Estimated by a model fitted to DFT

ferroelectric orthorhombic HfO2, Ta at a Hf site beside Cu substituting for Hf; ML-HSE06 (remark: shallow levels aren't counted); ε(-3/-4) − E_V 5.6 eV
wurtzite AlN, Ge on the Al site paired with W in place of one Al atom; ML-estimated HSE06 (remark: shallow levels aren't counted); +4/+3 charge-state transition energy above the VBM 0.97 eV
MgO (Fm-3m), diffusing Cl interstitials with charge -1, rock-salt; estimated r2SCAN; migration barrier 1.46 eV
β-Si3N4 (P63/m), Ta_Si-C_i complex; ML-estimated HSE06 (remark: shallow levels aren't counted); +1/0 charge-state transition energy above the VBM 2.42 eV
InGaZnO4 (P2/m), substitutional lithium on the gallium sublattice next to an Y_In substitution, an ordered alloy; ML-predicted HSE06 (remark: shallow levels aren't counted); transition level above valence band (+1/0) 0.35 eV
α-Al2O3, Na interstitial and the Sn_Al substitutional defect on neighbouring sites; ML-HSE06; Fermi-level-dependent binding energy at the conduction band's bottom 1.19 eV
silicon, Cl on Si's site next to interstitial Li; ML-HSE06; binding energy (attraction positive) for Cl_Si(0) + Li_i(+1) + 2 e⁻ → Cl_Si–Li_i(-1) 1.09 eV
wurtzite GaN (P63mc), Hf on Ga's site next to interstitial Cu; estimated HSE06; reaction energy gain for Hf_Ga(+1) + Cu_i(+2) → Hf_Ga–Cu_i(+3) -0.84 eV
α-quartz SiO2, first-neighbour pair formed by the O interstitial and one Al atom in place of a host Si atom; ML-predicted HSE06; binding energy (positive if they attract) (Al_Si(-1) + O_i(0) → Al_Si–O_i(-1)) 0.21 eV
4H-SiC, Be replacing a C atom paired with a F atom at an interstitial site; ML-estimated HSE06 (remark: shallow levels aren't counted); thermodynamic +1/0 level above the valence band 1.02 eV
α-quartz GeO2 (P3121), complex of a F_O substitution and a Sr_Ge substitution; ML-HSE06; binding energy (positive if they attract) (Fermi level at mid-gap) 3.08 eV
rutile SnO2, Zn_Sn-Zr_Sn complex; ML-estimated HSE06 (remark: shallow levels aren't counted); E(-1/-2) − E_VBM 1.45 eV
c-BN, Fe-on-B substitution next to Li substituting for B; surrogate HSE06; binding energy (positive if they attract) (Fe_B(-1) + Li_B(-2) → Fe_B–Li_B(-3)) -1.11 eV
monoclinic ZrO2, C_O-Na_Zr complex; ML-HSE06; binding energy for E_F pinned at the host's own trapped hole's level 1.91 eV
α-Ge, Zn on Ge's site next to Zn on Ge's site; ML-predicted HSE06; energy lowering upon pairing, Zn_Ge(-2) + Zn_Ge(-2) → Zn_Ge–Zn_Ge(-4) -1.45 eV
zinc-blende ZnSe (F-43m), C on Se's site next to interstitial Mn; ML-predicted HSE06 (remark: shallow levels aren't counted); E(+1/0) − E_VBM 1.15 eV
cubic Y2O3 (Ia-3), one Mn atom in an interstitial position in the first coordination shell of Al occupying one Y site; ML-estimated HSE06 (remark: shallow levels aren't counted); 0/-1 ionization level above the VBM 4.92 eV
monoclinic Ga2O3, Li on Ga's site next to P on Ga's site; ML-estimated HSE06; energy lowering upon pairing, Li_Ga(-2) + P_Ga(+2) → Li_Ga–P_Ga(0) 1.93 eV
CdTe (F-43m), Zr atom at an interstitial site, q = +1, zinc-blende; estimated r2SCAN; diffusion barrier 1.19 eV
molybdenite (MoS2) (P63/mmc), Sr_Mo-Mn_i pair; surrogate HSE06; binding energy associated with Sr_Mo(-1) + Mn_i(+2) → Sr_Mo–Mn_i(+1) 1.48 eV
cuprite Cu2O, Sb_int carrying total charge -1; ML-estimated r2SCAN; migration enthalpy 0.46 eV
zinc-blende BAs, complex of W substituting for B and an extra, interstitial C atom; ML-HSE06; complex binding energy, W_B(+3) + C_i(0) → W_B–C_i(+3) 0.52 eV
bixbyite In2O3, first-neighbour pair formed by the Mo_In substitutional defect and N at an interstitial site; ML-predicted HSE06 (remark: shallow levels aren't counted); +5/+4 level, VBM-referenced 0.15 eV
C, Si in interstitial configuration carrying total charge -2, diamond-cubic; ML-estimated HSE06; migration barrier 4.28 eV